Learned estimates of DFT results for known or invented materials:

Formula & Symmetry & System & Functional & Remark & Result \\
\hline
Ca4Rh7Bi6 & Im-3m & neutral Ca vacancy, Ca-rich & ML-DFT-r2SCAN & - & E$_{f}$ 2.97 eV \\
Ga$_{2}$ZnPdSr(111) surface & I$\bar{4}$m2 & - & ML-DFT-r2SCAN & - & workfunction 3.32 eV \\
LaTaO4 & C2/c & - & ML-DFT-HSE06 & - & high-frequency relative permittivity 4.09 \\
Zn$_{2}$CaAs$_{2}$ & P$\bar{3}$m1 & C on the As site (CAs) & an ML model of the study of a defect (r2SCAN+rVV10, against HSE06's band edges) & further charges may be stable & defect formation energy (DFE) with E$_{F}$ at the center of the band gap, under defect-favoring growth conditions 1.90 eV \\
SnPtPd$_{3}$ & P312 & - & ML-DFT-r2SCAN & - & predicted E$_{gap}$ 0.00 eV \\
Zn$_{2}$PbTl$_{3}$F$_{9}$ & P$\bar{3}$m1 & - & ML-DFT-r2SCAN & - & electron effective mass m* 0.72 m0 \\
film of ScGe on AlGaSb$_{2}$ (001) & - & - & ML-DFT-r2SCAN & - & areal energy density of the interface 0.34 J/m^2 \\
amorphous C64B18Si18 at 2.708 g/cm³ & - & - & ML-r2SCAN+rVV10 & a learned potential made the glass & modulus of elasticity in tension 303 GPa \\
Cr$_{2}$SiO$_{4}$ (chromium(II) orthosilicate) & Pnma & at 300 K & ML-r2SCAN+U & - & κ$_{L}$ (isotopically pure) 10.5 W/mK \\
AgCd2GaS4 & I41md & - & ML-DFT-r2SCAN & - & static dielectric constant ε$_{0}$ 8.9 \\
HgCsSb(11$\bar{2}$4) surface & P6$_{3}$/mmc & - & ML-DFT-r2SCAN & - & VBM depth below vacuum 3.53 eV \\
AlCu$_{16}$Y$_{2}$ & R3m & Y and Cu on each other's sites, charge: 0 & ML-DFT-r2SCAN & - & formation energy of a close antisite pair 2.15 eV \\